## hexagonal Ca$_{2}$AuAl$_{3}$ (#194)
ML-r2SCAN results
Poisson ratio: 0.203

## monoclinic Th$_{2}$Zr$_{3}$Si$_{4}$ (#14)
ML-r2SCAN results
Poisson ratio: 0.246

## monoclinic La$_{5}$SbTe$_{5}$ (#12)
ML-r2SCAN+rVV10 results
Poisson ratio: 0.274

## orthorhombic Ca$_{4}$Cu$_{3}$Cr (#25)
ML-r2SCAN results
Poisson ratio: 0.275

## cubic Ca$_{4}$As$_{2}$Se (#227)
ML-r2SCAN+rVV10 results
Poisson ratio: 0.386

## rhombohedral Zr$_{19}$Al$_{20}$GeC$_{6}$ (#161)
ML-r2SCAN results
Poisson ratio: 0.223

## trigonal Ra$_{5}$Ta$_{4}$S$_{15}$ (#164)
ML-r2SCAN results
Poisson ratio: 0.278

## tetragonal La$_{4}$Yb$_{2}$W$_{12}$O$_{33}$ (#82)
ML-r2SCAN results
Poisson ratio: 0.316